Estimated by a model fitted to DFT

Calculations on rhodium(111) on a tantalum carbide (001) substrate with estimated r²SCAN+rVV10 (remark: this method has passed no lab check, and failed one on pairs that react) yield an interfacial work of separation of 3.9 J/m^2.
With estimated r²SCAN+rVV10, we obtain for Cmcm ZrSi2(001) on Fm-3m PbF2(111) (remark: this method failed a lab check: work of separation) an interfacial work of separation of 1.18 J/m^2.
Calculations on Ni(111) on TiB(101) (FeB structure) with estimated r²SCAN+rVV10 (remark: this method has passed no lab check, and failed one on pairs that react) yield an interfacial work of separation of 4.03 J/m^2.
Calculations on platinum(001) on a Nb-terminated Nb2AlC(0001) substrate with estimated r²SCAN+rVV10 (remark: this method has passed no lab check, and failed one on pairs that react) yield an interfacial work of separation of 6.68 J/m^2.
With estimated r²SCAN+rVV10, we obtain for a film of β-W(110) on monoclinic Nb2Se(001) an interfacial work of separation of 2.95 J/m^2.
With estimated r²SCAN+rVV10, we obtain for a film of CsCl-type PrCd(100) on cubic SiGe(110) (remark: this method failed a lab check: work of separation) an interfacial work of separation of 2.63 J/m^2.
Calculations on a film of rhombohedral bismuth(0001) on cubic ytterbium(100) with estimated r²SCAN+rVV10 yield an interfacial work of separation of 1.27 J/m^2.
Calculations on I4/mmm ZrH2(101) on I4/m Nb4N5(100) with estimated r²SCAN+rVV10 yield an interfacial work of separation of 2.21 J/m^2.